Pnma ThSe2(001) on P4/nmm Ta2Se(001), fit 2 / ML-r²SCAN+rVV10 (remark: this method failed a lab check) / work of separation 0.5 J/m²
hexagonal CdS(11-20)/GdGaO3(110) / ML-r²SCAN+rVV10 (remark: this method failed a lab check) / work of separation 0.9 J/m²
Li(111)/MgB4(100) / ML-r²SCAN+rVV10 (remark: this method failed a lab check) / work of separation 1.9 J/m²
MoO3(100)/WSi2(001) / ML-r²SCAN+rVV10 (remark: this method failed a lab check) / work of separation 1.7 J/m²